According to ML-DFT (r2SCAN), FeScO2Cl (Cmcm, orthorhombic) has an atomization energy per atom with SOC of 5.53 eV atom⁻¹.
According to ML-r²SCAN+rVV10, OsC6N4H8Cl4 (P-1) has an atomization energy per atom with SOC of 4.47 eV atom⁻¹.
At the ML-DFT (r2SCAN) level, CaPt4Ge12 (Im-3, cubic) shows an atomization energy per atom with SOC of 4.36 eV atom⁻¹.
According to ML-DFT (r2SCAN), K2Nd(NO3)5·2H2O (Fdd2, orthorhombic) has an atomization energy per atom with SOC of 4.09 eV atom⁻¹.
According to ML-DFT (r2SCAN), Y2Ru6Sn (P-3m1, trigonal) has an atomization energy per atom with SOC of 5.51 eV atom⁻¹.
According to ML-r²SCAN+rVV10, Rb2Ba3Se4 (Ibam, orthorhombic) has an atomization energy per atom with SOC of 4.04 eV atom⁻¹.
According to ML-DFT (r2SCAN), CoRhCsSn (F-43m, cubic) has an atomization energy per atom with SOC of 3.46 eV atom⁻¹.
According to ML-DFT (r2SCAN), CuK2PtO4 (I-4m2, tetragonal) has an atomization energy per atom with SOC of 3.83 eV atom⁻¹.
At the ML-DFT (r2SCAN) level, K2TiF6 (potassium hexafluorotitanate(IV)) (P-3m1, trigonal) shows an atomization energy per atom with SOC of 4.83 eV atom⁻¹.
According to ML-r²SCAN+rVV10, NdY2Sb2 (P4/mbm, tetragonal) has an atomization energy per atom with SOC of 4.80 eV atom⁻¹.
According to ML-DFT (r2SCAN), Bi2ScAlO6 (P2_1/c, monoclinic) has an atomization energy per atom with SOC of 5.10 eV atom⁻¹.
At the ML-DFT (r2SCAN) level, Ta5WAs2 (Immm) shows an atomization energy per atom with SOC of 6.62 eV atom⁻¹.
According to ML-r²SCAN+rVV10, BaSrCuS3 (P2_1/m, monoclinic) has an atomization energy per atom with SOC of 4.52 eV atom⁻¹.
According to ML-DFT (r2SCAN), Sc6AuGa3 (P2_1/m, monoclinic) has an atomization energy per atom with SOC of 4.18 eV atom⁻¹.
According to ML-r²SCAN+rVV10, SbTeS5 (P1, triclinic) has an atomization energy per atom with SOC of 2.87 eV atom⁻¹.
At the ML-DFT (r2SCAN) level, ScIr2AuB (P4/mmm, tetragonal) shows an atomization energy per atom with SOC of 5.92 eV atom⁻¹.
At the ML-r²SCAN+rVV10 level, Cs4Sr3Mn2Tl2CdBr18 (R-3, rhombohedral) shows an atomization energy per atom with SOC of 3.19 eV atom⁻¹.
At the ML-DFT (r2SCAN) level, Ba2Au3Sn (Imm2, orthorhombic) shows an atomization energy per atom with SOC of 3.72 eV atom⁻¹.
According to ML-DFT (r2SCAN), BaHf4Sn2GePC2 (P4/mmm) has an atomization energy per atom with SOC of 5.78 eV atom⁻¹.
According to ML-DFT (r2SCAN), Co2Pd8Ru (R-3m, rhombohedral) has an atomization energy per atom with SOC of 4.34 eV atom⁻¹.
At the ML-DFT (r2SCAN) level, Ni2NbIn (Fm-3m, cubic) shows an atomization energy per atom with SOC of 4.64 eV atom⁻¹.
According to ML-DFT (r2SCAN), Nb3Ir2In3 (P-62m, hexagonal) has an atomization energy per atom with SOC of 5.18 eV atom⁻¹.
According to ML-DFT (r2SCAN), TiAuZn6 (P4/mmm, tetragonal) has an atomization energy per atom with SOC of 2.34 eV atom⁻¹.
According to ML-DFT (r2SCAN), RhNi2La2 (C2/m, monoclinic) has an atomization energy per atom with SOC of 4.88 eV atom⁻¹.